Compound; Symmetry; Functional; Effective mass of electrons along the crystallographic c axis [mₑ]
MgTcH9; P63/mmc; ML-r²SCAN; 0.80
Ac2I2Sn; R-3m, #166; ML-r2SCAN+rVV10; 1.52
Sc3AgSnS7; P63; ML-r²SCAN; 0.86
γ-B4NiO7; -; ML-r2SCAN+U; 14.0
ZnBaO4; I41/amd; ML-r²SCAN; 2.09
I8PbPuTl2; P2/m, #10; ML-r2SCAN+rVV10; 12.1
CBr3F; Pbca; ML-r2SCAN+rVV10; 4.6
IrMg2O6Ru; C2/m, #12; ML-r²SCAN; 2.50